Estimated by a model fitted to DFT

estimated r²SCAN+rVV10 run on P4/nmm ZrS(001) on Pbcn Mo2C(111) finished: ideal work of separation (W_sep) = 2.08 J/m²
estimated r²SCAN+rVV10 run on rhombohedral LaAlO3(10-14) with a hexagonal Nb2AlC(0001) overlayer (remark: this method failed a lab check: work of separation) finished: ideal work of separation (W_sep) = 2.2 J/m²